Estimates, from a fitted model

# ML-estimated a lattice parameter [ångströms]; ML-estimated bulk modulus [GPa]; ML-estimated average atomic volume [Å³/atom]; ML-estimated Debye temperature [kelvins]
NaSr$_{3}$Be$_{3}$Tb$_{3}$O$_{9}$F$_{4}$ (R3m) is 6.49, 110, 13.03, 430
GdBaSiFeO$_{6}$ (Pm-3m) is 6.72, 132, 12.81, 450
CaCo$_{1.87}$As$_{1.98}$Bi$_{0.02}$ (I4/mmm) is 4.017, 68, 16.52, 270
Ga$_{0.25}$Al$_{0.75}$Sb (F-43m) is 6.191, 56, 28.8, 290
LuScMn$_{6}$Ge$_{5}$ (P6/mmm) is 5.037, 120, 15.32, 430
Ru$_{2}$C$_{3}$ (P6$_{3}$/mmc) is 3.242, 307, 9.61, 650
K$_{3}$AlSi$_{2}$O$_{7}$ (P6$_{3}$/mcm) is 8.72, 69, 14.71, 480
Mn$_{0.052}$Cd$_{0.243}$Sn$_{0.162}$Ge$_{0.543}$Te (Fm-3m) is 7.00, 39.9, 28.2, 190
Sn$_{0.4}$Pb$_{0.6}$ (I4$_{1}$/amd) is 6.33, 44.2, 29.8, 130
Li$_{13}$As$_{4}$Br$_{3}$N$_{10}$ (Fm-3m) is 8.49, 56, 12.86, 440
La1.26Nd0.14Sr0.8Mg0.8Zn2O7 (I4/mmm) is 4.166, 127, 12.60, 430
Ce2In8Fe (P4/mmm) is 4.659, 65, 24.1, 210
LaPtCu$_{11}$ (I4/mmm) is 8.07, 124, 13.80, 290
Ce3Cs2OF12 (R-3m) is 7.24, 39.4, 17.48, 220
CdPt$_{3}$ (P4/mmm) is 3.679, 211, 15.72, 230
ErK$_{3}$Sb$_{2}$O$_{8}$ (P-3m1) is 6.075, 60, 16.21, 330
LaMgAl2 (I-42m) is 6.84, 57, 23.5, 360
Si$_{2}$Sn$_{3}$P$_{6}$O$_{25}$ (P-31c) is 8.22, 72, 12.96, 520
Nd$_{0.9}$Y$_{0.1}$ (R-3m) is 4.891, 33.9, 33.9, 160
Ta$_{3}$MoO$_{6}$ (R-3) is 7.27, 208, 11.95, 400
C$_{12}$O (R-3m) is 6.45, 86, 9.11, 790
Na$_{1.75}$Rb$_{0.25}$Zn$_{3}$GeAs$_{4}$ (P-3m1) is 4.416, 40.8, 22.3, 250
CoIn$_{7}$Cl$_{12}$ (R-3) is 11.75, 19.3, 27.8, 160
Bi$_{3}$W (I4/mmm) is 6.79, 57, 26.7, 140